Surrogate-model predictions

ML-estimated DFT-HSE06 run on BeO (space group P63mc), vanadium migration by the interstitial mechanism, wurtzite, charge +1 finished: migration barrier = 1.62 eV
estimated HSE06 run on ZnO, substitutional Ni on the Zn sublattice diffusing with a Zn vacancy in the -1 charge state, wurtzite finished: kinetic barrier to long-range diffusion = 1.16 eV
ML-predicted r2SCAN run on SiC, C-site Cl with an adjacent C vacancy with charge -1, 4H finished: energy barrier for diffusion (excluding formation) = 3.76 eV
surrogate r2SCAN run on Y2O3 (space group Ia-3), Lu_Y bound to a nearest-neighbour Y vacancy [-3], bixbyite finished: kinetic barrier to long-range diffusion = 2.92 eV
estimated r2SCAN run on LaAlO3, Cr interstitial in charge state +2, rhombohedral finished: migration barrier = 1.73 eV
estimated HSE06 run on GaP (space group F-43m), diffusing Pd interstitials with charge +2, zinc-blende finished: rate-limiting migration barrier = 0.8 eV
ML-predicted r2SCAN run on GeO2, Fe in interstitial configuration carrying total charge 0, α-quartz finished: diffusion barrier = 0.37 eV
ML-predicted HSE06 run on AlAs (space group F-43m), Cd migration by the interstitial mechanism, zinc-blende, charge +2 finished: energy barrier for diffusion (excluding formation) = 0.66 eV
surrogate r2SCAN run on GaSb, Hf_Ga bound to a nearest-neighbour Ga vacancy in the +2 charge state, zinc-blende finished: rate-limiting migration barrier = 1.79 eV
estimated r2SCAN run on ZrN, As on N moving with a neighbouring V_N, rock-salt finished: migration barrier = 3.97 eV
ML-predicted HSE06 run on InP (space group F-43m), interstitial K diffusion, zinc-blende, charge +1 finished: energy barrier for diffusion (excluding formation) = 1.16 eV
ML-predicted r2SCAN run on Cu2O (space group Pn-3m), Ru_int^+3, cuprite finished: migration barrier = 1.16 eV
ML-predicted r2SCAN run on SnO (space group P4/nmm), Pt_i(0), tetragonal finished: kinetic barrier to long-range diffusion = 0.85 eV
ML-estimated r2SCAN run on bulk 2H-WS2, interstitial Mo atom [+2] finished: migration enthalpy = 1.27 eV
surrogate r2SCAN run on θ-Al2O3, Nb_Al + V_Al complex in charge state -1 finished: migration barrier = 2.78 eV
ML-estimated r2SCAN run on CdTe, Ta interstitial [+2], zinc-blende finished: long-range migration barrier = 1.24 eV
ML-predicted HSE06 run on YF3 (space group Pnma), Br_i with charge -1, orthorhombic finished: migration energy = 0.83 eV
ML-estimated r2SCAN run on TiC, Bi_Ti + V_Ti complex, rock-salt finished: energy barrier for diffusion (excluding formation) = 5.26 eV
surrogate HSE06 run on zinc-blende BAs, O on interstitial sites, q = -2 finished: migration enthalpy = 1.74 eV
estimated r2SCAN run on LiTaO3 (space group R3c), migration of interstitial Br, rhombohedral, charge -1 finished: energy barrier for diffusion (excluding formation) = 1.05 eV
ML-estimated r2SCAN run on garnet Y3Al5O12, As in interstitial configuration [+1] finished: migration barrier = 0.78 eV
ML-predicted r2SCAN run on BN, I on N moving with a neighbouring V_N [+3], zinc-blende finished: energy barrier for diffusion (excluding formation) = 7.28 eV
ML-estimated r2SCAN run on SnO2 (space group P42/mnm), interstitially diffusing Mo [+1], rutile finished: activation energy for migration = 0.99 eV
ML-r2SCAN run on polar orthorhombic HfO2, diffusing N interstitials, q = +3 finished: migration energy = 0.89 eV